Machine-learning estimates, not calculations

Task: estimate the ML-r²SCAN+rVV10 result for YTaO₄ (001)/ZnPtF₆ (011̄2).
Answer: ideal work of separation 1.08 J m-2

Q: What does ML-r²SCAN+rVV10 give for Ti (101̄1)/Rb₂PtS₂ (011) (remark: this method failed a lab check: work of separation)?
A: The ideal work of separation is 1.2 J m-2.